| crystal | space group | case | functional | remark | result |
|---|---|---|---|---|---|
| rhombohedral TlYTe2 | R-3m | - | ML-DFT-r2SCAN | - | mean κ_lat at room temperature with no phonon–isotope scattering (r2SCAN phonon BTE) 1.2 W m⁻¹ K⁻¹ |
| F-43m ZnSe(110) on R-3m MgB9N(10-11) | - | - | ML-r²SCAN+rVV10 | this method failed a lab check | interface separation energy 1.5 J/m^2 |
| tetragonal Rh3GaAl2 | P4/mmm | - | ML-DFT-r2SCAN | - | formation enthalpy -1.0 eV per atom |
| a-Ge0.65Al0.26Ta0.09ON0.61 | - | - | an ML model of a learned potential | - | density 4.3 g/cm3 |
| hexagonal Ga3B4 (20-21) surface | P6_3/mmc | - | ML-DFT-r2SCAN | - | work function φ 4.4 eV |
| a-B2O3-SiO2-Al2O3 (molar ratio 34.3:60.1:5.6) | - | - | ML-r²SCAN+rVV10 | a learned potential made the glass | density 2.0 g/cm3 |
| Sr7Mo4P3O22 | Cmcm | (011) surface, from the bulk band edges | ML-r²SCAN+U | - | IP 4.1 eV |
| 1L SnS/In(101) interface | - | - | ML-r²SCAN+rVV10 with HSE06 band edges | this method failed a lab check | barrier height ΦBn 0.8 eV |